Surrogate-model predictions

Im-3m Nb(110) on I4/mmm Y2BiO2(103)
functional: ML-predicted r2SCAN+rVV10
ideal work of separation (W_sep): 2.2 J/m2

Fm-3m Th(111) on Fm-3m ScS(100)
functional: ML-predicted r2SCAN+rVV10
ideal work of separation (W_sep): 1.41 J/m2

cubic ScB12 (110) grown on B2 VTc (110)
functional: ML-predicted r2SCAN+rVV10
ideal work of separation (W_sep): 5.46 J/m2

orthorhombic YGe (001) grown on hexagonal MoS2 (0001)
functional: ML-predicted r2SCAN+rVV10
remark: this method failed a lab check: work of separation
ideal work of separation (W_sep): 0.83 J/m2

cubic ZrB12 (110) grown on orthorhombic Cu2GeTe3 (010)
functional: ML-predicted r2SCAN+rVV10
ideal work of separation (W_sep): 1.54 J/m2

W (110) on Li2SiO3 (100)
functional: ML-predicted r2SCAN+rVV10
remark: this method failed a lab check: a work of adhesion's change between two substrates
separation work: 0.77 J/m2

hexagonal Ti2AlC (0001) grown on hcp Tl (10-10)
functional: ML-predicted r2SCAN+rVV10
ideal work of separation (W_sep): 2.33 J/m2

tetragonal Fe2B (101) grown on trigonal Ta2C (10-10)
functional: ML-predicted r2SCAN+rVV10
ideal work of separation (W_sep): 5.43 J/m2